(100)-oriented CaMnFeNbN4 surface (space group P-42_1m, #113)
functional: ML-r²SCAN
work function: 3.39 eV

La3CuP3S2 (space group P6_3/mmc, #194), neutral Cu vacancy, Cu-rich conditions
functional: ML-r²SCAN
formation energy: 0.66 eV

Cd(10-10)/1L GaSe contact
functional: ML-r²SCAN+rVV10
unrelaxed work of separation: 0.30 J/m²

BAl3As4 (space group Pm, #6)
functional: ML-HSE06
predicted band gap: 1.67 eV

In27AsP26 (space group F-43m)
functional: ML-r²SCAN+rVV10
formation energy: -0.38 eV/atom

Bi2HgS4 (space group R-3m, #166), Sn-on-Bi substitution, at the chemical potential limit most favorable to the defect
functional: ML-r²SCAN+rVV10 with HSE06 band edges
remark: further charges may be stable
formation energy with Fermi level in mid gap: 0.27 eV

melt-quenched amorphous S81Sb11Si8
functional: ML-r²SCAN+D3
remark: a learned potential made the glass
formation energy: -0.14 eV/atom

FePt(001) [P4/mmm] on top of PbTe(110) [Fm-3m]
functional: ML-r²SCAN+rVV10 with HSE06 band edges
remark: this method failed a lab check
electron barrier: -0.29 eV

(Sc,Ga)Ox-inserted amorphous SiO2/HfO2 (inserted cations: 75% Sc, 25% Ga)
functional: ML-r²SCAN
remark: a learned potential made the glass; this method failed a lab check; the HfO2 is largely crystalline
threshold shift: -0.092 V

NbSbSe4 (space group Pna21)
functional: ML-r²SCAN
mean electron effective mass: 1.04 m_e

ZnCN2 (space group P3m1)
functional: ML-r²SCAN
remark: without LO-TO splitting
highest zone-center phonon frequency: 2206 cm-1

amorphous Sb16Ge8Se45S31
functional: ML-HSE06
remark: a learned potential made the glass
predicted gap without tail states: 2.02 eV

MnSnO3 (manganese metastannate) (space group P-31m, #162), (10-13) surface
functional: ML-r²SCAN
surface energy: 1.07 J/m2

melt-quenched amorphous Hf0.78La0.14Al0.08OxNy (N/(N+O) = 0.34)
functional: ML-r²SCAN+rVV10
remark: a learned potential made the glass
density: 8.90 g/cm³

Mg4Te3S (space group Pmn2_1, #31), Al at an interstitial site, at the chemical potential limit most favorable to the defect
functional: ML-r²SCAN+rVV10 with HSE06 band edges
remark: further charges may be stable
formation energy with Fermi level in mid gap: 2.26 eV

Sr6BiSe2 (space group C222_1, #20)
functional: ML-r²SCAN+rVV10
plasma frequency: 1.08 eV